{"compound": "bilayer Al₂Sn₂O₅(OH)₄ (space group 1)", "method": "ML-r2SCAN+rVV10", "remark": "this method failed a lab check", "work of separation [J m-2]": 0.534}
{"compound": "stack of two Ag₂IF(H₂O) monolayers", "method": "ML-r2SCAN+rVV10", "remark": "this method failed a lab check", "work of separation [J m-2]": 0.568}
{"compound": "stack of two GaGeTe monolayers", "method": "ML-r2SCAN+rVV10", "remark": "this method failed a lab check", "work of separation [J m-2]": 0.251}
{"compound": "bilayer VGeTe3", "method": "ML-r2SCAN+rVV10", "remark": "this method failed a lab check", "work of separation [J m-2]": 0.299}
{"compound": "bilayer MnPAgO3", "method": "ML-r2SCAN+rVV10", "remark": "this method failed a lab check", "work of separation [J m-2]": 0.369}
{"compound": "stack of two SbI₃ monolayers", "method": "ML-r2SCAN+rVV10", "remark": "this method failed a lab check", "work of separation [J m-2]": 0.192}
{"compound": "stack of two LuTe₃ monolayers", "method": "ML-r2SCAN+rVV10", "remark": "this method failed a lab check", "work of separation [J m-2]": 0.391}
{"compound": "bilayer Sr2CuO2Br2", "method": "ML-r2SCAN+rVV10", "remark": "this method failed a lab check", "work of separation [J m-2]": 0.297}
{"compound": "stack of two Hg₃BiSe₄Cl monolayers", "method": "ML-r2SCAN+rVV10", "remark": "this method failed a lab check", "work of separation [J m-2]": 0.408}
{"compound": "stack of two FeGe₂Se₄ monolayers", "method": "ML-r2SCAN+rVV10", "remark": "this method failed a lab check", "work of separation [J m-2]": 0.310}
{"compound": "bilayer Li2WSe4", "method": "ML-r2SCAN+rVV10", "remark": "this method failed a lab check", "work of separation [J m-2]": 0.205}
{"compound": "stack of two ThTe₂Br₂ monolayers", "method": "ML-r2SCAN+rVV10", "remark": "this method failed a lab check", "work of separation [J m-2]": 0.229}